ML-r2SCAN meta-GGA gives the (001) surface of Ca7La4Sn6 (No. 12) a WF of 2.73 eV.